{"formula": "Fm-3m LiBr(100) on Pmc21 AlInN2(010) [wurtzite (10-10)], fit 2", "xc": "ML-r2SCAN+rVV10", "remark": "this method failed a lab check", "ideal work of separation [J m-2]": 0.80}
{"formula": "rhombohedral barium hexafluorostannate (11-20) with a hexagonal nickel arsenide (10-10) overlayer", "xc": "ML-r2SCAN+rVV10", "remark": "this method failed a lab check", "ideal work of separation [J m-2]": 0.23}
{"formula": "Pnma ThSe2(001) on Ia-3 Y2O3(110)", "xc": "ML-r2SCAN+rVV10", "remark": "this method failed a lab check", "ideal work of separation [J m-2]": 1.35}
{"formula": "c-BN(100) with an orthorhombic perovskite sodium magnesium fluoride (010) overlayer, fit 2", "xc": "ML-r2SCAN+rVV10", "remark": "this method failed a lab check", "ideal work of separation [J m-2]": 1.51}
{"formula": "hexagonal magnesium(0001) with a tetragonal barium trisulfide (100) overlayer", "xc": "ML-r2SCAN+rVV10", "remark": "this method failed a lab check", "ideal work of separation [J m-2]": 1.98}
{"formula": "cubic tantalum nitride (100) with a cubic zirconia(110) overlayer", "xc": "ML-r2SCAN+rVV10", "remark": "this method failed a lab check", "ideal work of separation [J m-2]": 2.07}
{"formula": "rhombohedral B13C2(0001) with a body-centered tetragonal indium(101) overlayer", "xc": "ML-r2SCAN+rVV10", "remark": "this method failed a lab check", "ideal work of separation [J m-2]": 2.20}
{"formula": "orthorhombic strontium carbonate (001) with a rhombohedral GST124(0001) overlayer, fit 2", "xc": "ML-r2SCAN+rVV10", "remark": "this method failed a lab check", "ideal work of separation [J m-2]": 0.25}
{"formula": "tetragonal Ba2ZnN2(101) with a cubic SnF3(111) overlayer", "xc": "ML-r2SCAN+rVV10", "remark": "this method failed a lab check", "ideal work of separation [J m-2]": 1.75}
{"formula": "Fm-3m Xe(111) on F-43m GaSb(100), fit 2", "xc": "ML-r2SCAN+rVV10", "remark": "this method failed a lab check", "ideal work of separation [J m-2]": 0.16}
{"formula": "silica(100) [I-42d] with a monoclinic Pt5Se4(001) overlayer, fit 2", "xc": "ML-r2SCAN+rVV10", "remark": "this method failed a lab check", "ideal work of separation [J m-2]": 1.28}
{"formula": "rhombohedral KNdTe2(0001) with a rock-salt nickel oxide (100) overlayer", "xc": "ML-r2SCAN+rVV10", "remark": "this method failed a lab check", "ideal work of separation [J m-2]": 0.30}
{"formula": "orthorhombic Si2CN4(100) with a tetragonal tin(110) overlayer, fit 2", "xc": "ML-r2SCAN+rVV10", "remark": "this method failed a lab check", "ideal work of separation [J m-2]": 0.85}
{"formula": "tetragonal Ba4As2O(001) with a monoclinic Gd3BiO3(100) overlayer", "xc": "ML-r2SCAN+rVV10", "remark": "this method failed a lab check", "ideal work of separation [J m-2]": 0.93}
{"formula": "cubic lanthanum hexaboride (111) with a cubic iridium(111) overlayer", "xc": "ML-r2SCAN+rVV10", "remark": "this method failed a lab check", "ideal work of separation [J m-2]": 3.51}
{"formula": "tetragonal tantalum arsenide (001) with a L12 VRh3(111) overlayer", "xc": "ML-r2SCAN+rVV10", "remark": "this method failed a lab check", "ideal work of separation [J m-2]": 5.39}
{"formula": "tetragonal Ba2ZnN2(110) with a rhombohedral cesium dichloroiodide (01-12) overlayer", "xc": "ML-r2SCAN+rVV10", "remark": "this method failed a lab check", "ideal work of separation [J m-2]": 0.61}
{"formula": "tetragonal ditantalum boride (001) with a WC-type molybdenum phosphide (0001) overlayer, fit 3", "xc": "ML-r2SCAN+rVV10", "remark": "this method failed a lab check", "ideal work of separation [J m-2]": 6.18}
{"formula": "cubic barium stannate (100) with a rhombohedral RbNdSe2(0001) overlayer", "xc": "ML-r2SCAN+rVV10", "remark": "this method failed a lab check", "ideal work of separation [J m-2]": 0.49}
{"formula": "cubic tin telluride (111) with a cubic lanthanum monoselenide (100) overlayer", "xc": "ML-r2SCAN+rVV10", "remark": "this method failed a lab check", "ideal work of separation [J m-2]": 0.98}
{"formula": "cubic LuPd(110) with a fcc lead(100) overlayer", "xc": "ML-r2SCAN+rVV10", "remark": "this method failed a lab check", "ideal work of separation [J m-2]": 1.69}
{"formula": "cubic silver hexafluoroantimonate (100) with a fcc silver(111) overlayer", "xc": "ML-r2SCAN+rVV10", "remark": "this method failed a lab check", "ideal work of separation [J m-2]": 0.71}
{"formula": "P42/mnm MnO2(110) on Fm-3m Rb2Te(111)", "xc": "ML-r2SCAN+rVV10", "remark": "this method failed a lab check", "ideal work of separation [J m-2]": 0.81}
{"formula": "P63/mmc VP(10-10) on P6/mmm YGa2(10-11)", "xc": "ML-r2SCAN+rVV10", "remark": "this method failed a lab check", "ideal work of separation [J m-2]": 1.97}
{"formula": "Pm-3m FeCo(110) on R-3m CaGa2As2(11-20), fit 3", "xc": "ML-r2SCAN+rVV10", "remark": "this method failed a lab check", "ideal work of separation [J m-2]": 2.23}
{"formula": "β-Lu2Si2O7(110) with a hexagonal sodium antimonide (10-11) overlayer", "xc": "ML-r2SCAN+rVV10", "remark": "this method failed a lab check", "ideal work of separation [J m-2]": 0.73}
{"formula": "P2/c InNbO4(010) on P-3m1 HfS2(0001), fit 2", "xc": "ML-r2SCAN+rVV10", "remark": "this method failed a lab check", "ideal work of separation [J m-2]": 0.37}
{"formula": "tetragonal copper gallium sulfide (110) with a c-BN(110) overlayer, fit 2", "xc": "ML-r2SCAN+rVV10", "remark": "this method failed a lab check", "ideal work of separation [J m-2]": 0.52}
{"formula": "P63/mmc Mg(10-11) on F-43m GaP(111)B", "xc": "ML-r2SCAN+rVV10", "remark": "this method failed a lab check", "ideal work of separation [J m-2]": 1.64}
{"formula": "Ia-3 Ho2O3(100) on R-3m TlSbTe2(10-14)", "xc": "ML-r2SCAN+rVV10", "remark": "this method failed a lab check", "ideal work of separation [J m-2]": 0.92}
{"formula": "orthorhombic BaSiN2(010) with an orthorhombic scandium monogermanide (001) overlayer", "xc": "ML-r2SCAN+rVV10", "remark": "this method failed a lab check", "ideal work of separation [J m-2]": 0.63}
{"formula": "monoclinic ditellurium pentoxide (10-1) with an orthorhombic YCuS2(100) overlayer, fit 4", "xc": "ML-r2SCAN+rVV10", "remark": "this method failed a lab check", "ideal work of separation [J m-2]": 1.26}